# Properties predicted by machine learning for real and hypothetical materials

ML-DFT (r2SCAN) run on SmAgSn(110) slab (space group F-43m) finished: WF = 3.71 eV
ML-DFT (r2SCAN) run on Sc2Ru3Si5(001) slab (space group C2/c) finished: WF = 4.34 eV
ML-DFT (r2SCAN) run on NbPdAl(310) slab (space group Cmcm) finished: WF = 4.42 eV
ML-DFT (r2SCAN) run on Zr3MoC4(0001) slab (space group R-3m) finished: WF = 3.29 eV
ML-DFT (r2SCAN) run on Y3Zn2(110) slab (space group P4/mbm) finished: WF = 3.23 eV
ML-DFT (r2SCAN) run on dihafnium sulfide(100) slab (space group Pnnm) finished: WF = 4.07 eV
ML-DFT (r2SCAN) run on Sm2Te3Ge5(112) slab (space group Ibam) finished: WF = 4.18 eV
ML-DFT (r2SCAN) run on Ba3As8Pd2Rh5 (space group I4/mmm), (001) surface finished: WF = 1.60 eV
ML-DFT (r2SCAN) run on La2RuSi(11-20) slab (space group R3m) finished: WF = 2.81 eV
ML-DFT (r2SCAN) run on Co6Ga(10-17) slab (space group R-3) finished: WF = 4.80 eV
ML-DFT (r2SCAN) run on Zr6InFe9(110) slab (space group Pca2_1) finished: WF = 3.73 eV
ML-DFT (r2SCAN) run on In13Zn2(10-2) slab (space group P-1) finished: WF = 3.98 eV